Estimates, from a fitted model

# ML-estimated band gap [eV]; ML-estimated shear modulus G [gigapascals]; ML-estimated thermal conductivity λ [W/(cm K)]; ML-estimated volume per atom [Å³]
KTbO2: 5.42, 53, 0.0468, 16.4
Sr12Ge17(Tb4O29)2: 4.72, 47.3, 0.0181, 14.3
ScO0.02N0.98: 1.24, 168, 0.235, 11.2
Sr2GdInSe5: 2.26, 23.1, 0.0083, 28
K2Mo3Te4: 0.77, 11.8, 0.0176, 30
LuGa2.37Bi0.63S6: 2.09, 24.5, 0.0095, 22
Ga3.76Al0.24Cu2Te7: 1.18, 23.3, 0.0335, 28
TiIrAs: 1.55, 71, 0.107, 16.2
CsTb0.43W1.57O6 (Fd-3m, cubic): 3.64, 30.5, 0.0120, 15.8
C3H3.95K0.05O2: 4.80, 6.6, 0.0301, 9.2
K3Nb9(TeO8)4: 3.39, 40.0, 0.0157, 14.8
RbDy2AgTe4: 1.26, 18.6, 0.0088, 32
Cu3ZrSe4: 1.57, 21.4, 0.0313, 22
Sr2Sc0.94Ga0.06TaO6: 4.57, 92, 0.0401, 13.0
Co0.6Hg2.4S2I2: 1.94, 10.0, 0.00452, 29
YbP2BiO8: 3.50, 48.7, 0.0272, 12.9